Machine-learning estimates, not calculations

Formula  Space group  System  Theory  Remark  Result
monoclinic HfO2  P21/c  complex formed by lithium at the hafnium position and zirconium at the hafnium position (LiHf–ZrHf)  ML-estimated HSE06  -  association energy (isolated defects minus complex) for (Li_Hf–Zr_Hf)′ formed from Li_Hf′ + Zr_Hf^× 0.07 eV
zinc-blende GaAs  -  complex formed by arsenic on the gallium site and indium at the gallium position (AsGa–InGa)  ML-predicted HSE06  -  association energy (isolated defects minus complex) for (As_Ga–In_Ga)^× formed from As_Ga^× + In_Ga^× 0.08 eV
diamond cubic Si  -  complex formed by a substitutional bismuth impurity and chlorine in an interstitial position (Bi_Si–Cl_i)  estimated HSE06  shallow levels aren't counted  (+2/0) level relative to the valence band maximum 0.61 eV
sphalerite (ZnS)  -  complex formed by iron at the zinc position and a zinc self-interstitial (Fe_Zn–Zn_i)  ML-estimated HSE06  shallow levels aren't counted  (+1/0) level relative to the valence band maximum 2.47 eV